ML estimates for materials that may not exist:

Ni2Ge5N8 (010) surface in Pmn21, #31
functional: ML-r2SCAN meta-GGA
VBM depth below vacuum: 5.23 eV

Sc6UO12 (0001) surface in R-3, #148
functional: ML-r2SCAN meta-GGA
VBM depth below vacuum: 6.76 eV

Hf2Ta2O9 (140) surface in Amm2, #38
functional: ML-r2SCAN meta-GGA
VBM depth below vacuum: 7.19 eV

Na2GeS3 in P21/c, (10-1) surface
functional: ML-r²SCAN+rVV10
VBM depth below vacuum: 5.30 eV

Y3In3S6N2 (203) surface in C2/m, #12
functional: ML-r2SCAN meta-GGA
VBM depth below vacuum: 5.63 eV

MgZnCl4 (100) surface in I41cd, #110
functional: ML-r2SCAN meta-GGA
VBM depth below vacuum: 7.77 eV

AlPO4 in I4/m, (310) surface
functional: ML-r²SCAN+rVV10
VBM depth below vacuum: 7.70 eV

Ca3CdTe4 (01-18) surface in R-3m, #166
functional: ML-r2SCAN meta-GGA
VBM depth below vacuum: 4.88 eV

Be2NiMnLa2S8 (112) surface in P21/c, #14
functional: ML-r²SCAN+U
VBM depth below vacuum: 5.66 eV

HgZnS2 (110) surface in I-42d, #122
functional: ML-r²SCAN+rVV10
VBM depth below vacuum: 6.11 eV

NdSbO4 in P21/c, (11-2) surface
functional: ML-r2SCAN meta-GGA
remark: 4f levels left out
VBM depth below vacuum: 6.76 eV

HfTaN3 (010) surface in P21/c, #14
functional: ML-r2SCAN meta-GGA
VBM depth below vacuum: 5.86 eV

BiAlO3 (001) surface in Pnma, #62
functional: ML-r2SCAN meta-GGA
VBM depth below vacuum: 5.56 eV

Na5TaO5 (011) surface in P-1, #2
functional: ML-r2SCAN meta-GGA
VBM depth below vacuum: 3.79 eV

ZnScGaO4 (110) surface in Cmcm, #63
functional: ML-r2SCAN meta-GGA
VBM depth below vacuum: 6.41 eV

ZrSrSe3 (001) surface in Pnma, #62
functional: ML-r²SCAN+rVV10
VBM depth below vacuum: 5.61 eV

Nb2N3F (10-1) surface in P21, #4
functional: ML-r2SCAN meta-GGA
VBM depth below vacuum: 6.51 eV

BiRuO3 (110) surface in I4/m, #87
functional: ML-r2SCAN meta-GGA
VBM depth below vacuum: 3.66 eV

K6MoN4 in P42/nmc, (101) surface
functional: ML-r2SCAN meta-GGA
VBM depth below vacuum: 1.67 eV

RbAgNpS3 (010) surface in Cmcm, #63
functional: ML-r²SCAN+rVV10
VBM depth below vacuum: 2.82 eV

Sr2TiGeO6 (111) surface in Fm-3m, #225
functional: ML-r2SCAN meta-GGA
VBM depth below vacuum: 5.08 eV

RuOsTe4 (001) surface in P21/c, #14
functional: ML-r²SCAN+rVV10
VBM depth below vacuum: 4.83 eV

Rb2CuAsO4 in P21/m, (10-1) surface
functional: ML-r2SCAN meta-GGA
VBM depth below vacuum: 3.37 eV

NiAl6TiO12 (11-20) surface in R-3, #148
functional: ML-r2SCAN meta-GGA
VBM depth below vacuum: 6.38 eV

BaO(SO4) in Pnma, #62, (011) face
functional: ML-r2SCAN meta-GGA
VBM depth below vacuum: 6.44 eV

Bi3YO6 (11-20) surface in R-3, #148
functional: ML-r2SCAN meta-GGA
VBM depth below vacuum: 4.76 eV

NaSbO3 in R-3, (01-18) surface
functional: ML-r²SCAN+rVV10
VBM depth below vacuum: 6.50 eV

Cd2Ti4O9F2 (001) surface in C2/m, #12
functional: ML-r²SCAN+rVV10
VBM depth below vacuum: 7.24 eV

NdMoScO6 (100) surface in P21/c, #14
functional: ML-r2SCAN meta-GGA
remark: 4f levels left out
VBM depth below vacuum: 7.20 eV

Al2S3 (0001) surface in P-3m1, #164
functional: ML-r²SCAN+rVV10
VBM depth below vacuum: 7.08 eV

Cr2S3 (01-12) surface in R-3c, #167
functional: ML-r2SCAN meta-GGA
VBM depth below vacuum: 5.82 eV

C12H12F12 (001) surface in P-1, #2
functional: ML-r²SCAN+rVV10
VBM depth below vacuum: 7.52 eV